compound  space group  system  theory  result
Y3MnMg3  C2/m  -  ML-DFT-r2SCAN  bare plasma frequency ω_pl 2.02 eV
Sr12Hf6Zr5TiO36  P-3m1  -  ML-DFT-r2SCAN  ε_∞ 4.26
HoAlVPt6  C2/m  Pt migration by the vacancy mechanism, path: the easiest  ML-r2SCAN on a learned potential's paths  activation barrier for hopping 1.44 eV
BaRa3Si2Po6Ge2  P-4m2, no. 115  (100) face  ML-DFT-r2SCAN  surface energy γ 0.29 J/m^2
LiU2Cr8CoH7  Cmmm  (120) surface  ML-DFT-r2SCAN  work function 3.72 eV
Cu2HfF8  I222, no. 23  (011) face, from the bulk band edges  ML-DFT-HSE06  valence band maximum below the vacuum level 10.50 eV
Pt2PbGa8  C2/m, no. 12  -  ML-DFT-r2SCAN  bare plasma frequency ω_pl 4.69 eV
MgF2  P4_2/mnm, no. 136  (211) face, from the bulk band edges  ML-DFT-HSE06  valence band maximum below the vacuum level 10.98 eV